ML estimates for real and hypothetical materials (not simulated directly).

FeRe₃ (P6₃/mmc), (0001) surface
functional: ML-r²SCAN
WF: 4.9 eV

NdCsO₂ (P6₃/mmc), (303̄1) surface
functional: ML-RPBE
DFT-RPBE adsorption energy E_ads of N: 1.8 eV